Rough figures, taken from calculations and perturbed at random

approximate HSE06 predicts that the Ta_Hf substitutional defect with an empty O lattice site as its nearest neighbour in Hf0.5Zr0.5O2 in hafnia's polar orthorhombic form, with Hf and Zr in alternate (001) planes (remark: some electrons of Ta_Hf–v_O(-5) may be the host's own; Ta_Hf–v_O(-5) may not be converged) has a charge transition level (-3/-5) below the conduction band minimum of 0.02 eV.

approximate HSE06 predicts that interstitial H in monoclinic ZrO2 [P21/c] has a ε(+1/-1) measured down from the conduction band edge of 0.48 eV.